Machine-learning estimates, not calculations

{"formula": "Ba(110) on VSi-terminated V3Si(001)", "xc": "ML-estimated r2SCAN+rVV10", "remark": "this method has passed no lab check, and failed one on pairs that react", "ideal work of separation (W_sep) [J/m2]": 2.02}
{"formula": "film of tetragonal Pb2ZrTiO6(100) [perovskite (110)] on half-Heusler LiZnP(110)", "xc": "ML-estimated r2SCAN+rVV10", "separation work [J/m2]": 1.43}
{"formula": "Pnma LaYO3(001) on P21/c As2Se3(010)", "xc": "ML-estimated r2SCAN+rVV10", "separation work [J/m2]": 0.63}
{"formula": "film of cubic TiRu(110) on rhombohedral PdCoO2(01-12)", "xc": "ML-estimated r2SCAN+rVV10", "separation work [J/m2]": 3.7}
{"formula": "film of rhombohedral Bi2Te2S(0001) on rhombohedral Ge4As2Te7(0001)", "xc": "ML-estimated r2SCAN+rVV10", "separation work [J/m2]": 0.32}
{"formula": "Pca21 ZrO2(100) on P63mc CdSe(11-20)", "xc": "ML-estimated r2SCAN+rVV10", "separation work [J/m2]": 0.49}
{"formula": "Au(001) on HfO2(110) (polar orthorhombic hafnia structure)", "xc": "ML-estimated r2SCAN+rVV10", "remark": "this method failed a lab check: a work of adhesion's change between two substrates", "ideal work of separation (W_sep) [J/m2]": 1.12}
{"formula": "film of tetragonal Hf3Si2(111) on γ′-Cu3Al(021)", "xc": "ML-estimated r2SCAN+rVV10", "separation work [J/m2]": 3.15}